Surrogate-model predictions

* cubic PbSe(111)/SiC(100) [F-43m] stack: ML-r2SCAN+rVV10 work of separation 1.65 J/m²
* P63/mmc Mg(10-10) on Cmc21 Bi2SiO5(110): ML-r2SCAN+rVV10 (remark: this method failed a lab check: work of separation) work of separation 1.92 J/m²
* monoclinic CuAl(10-1)/cubic Cr(100) stack: ML-r2SCAN+rVV10 work of separation 3.18 J/m²
* cubic LaSe(100)/cubic Au(100) stack: ML-r2SCAN+rVV10 work of separation 1.97 J/m²
* orthorhombic Nb2C(100)/orthorhombic Ag2SeO4(001) stack: ML-r2SCAN+rVV10 (remark: this method failed a lab check: work of separation) work of separation 4.22 J/m²
* Al(001)/ZrO2(111) (baddeleyite structure) interface: ML-r2SCAN+rVV10 (remark: this method failed a lab check: a work of adhesion's change between two substrates) work of separation 1.07 J/m²
* P-31c Ti6O(0001) on P-3m1 Tm2O2S(0001): ML-r2SCAN+rVV10 (remark: this method failed a lab check: work of separation) work of separation 2.9 J/m²
* cubic BaMoO3(110)/orthorhombic LaLuO3(100) stack: ML-r2SCAN+rVV10 (remark: this method failed a lab check: work of separation) work of separation 2.73 J/m²
* cubic Mg2Si(110)/cubic BaS(100) stack: ML-r2SCAN+rVV10 work of separation 0.51 J/m²
* cubic Ir(100)/cubic Na2S(111) stack: ML-r2SCAN+rVV10 (remark: this method failed a lab check: work of separation) work of separation 0.77 J/m²
* Fd-3m YIr2(100) on C2/m Hf2Te(001): ML-r2SCAN+rVV10 work of separation 2.47 J/m²
* hexagonal Ru(0001)/cubic Nb3Pt(111) stack: ML-r2SCAN+rVV10 work of separation 5.22 J/m²
* rhombohedral LaCuO3(10-14)/cubic CdSe(110) stack: ML-r2SCAN+rVV10 (remark: this method failed a lab check: work of separation) work of separation 0.83 J/m²
* tetragonal CoPt(100)/trigonal Ti2O(01-11) stack: ML-r2SCAN+rVV10 work of separation 4.33 J/m²
* trigonal Co2AlSi2(0001)/hexagonal Zr(10-11) stack: ML-r2SCAN+rVV10 work of separation 4.3 J/m²
* cubic ScAl3(100)/hexagonal Ti2AlN(0001) stack: ML-r2SCAN+rVV10 work of separation 3.99 J/m²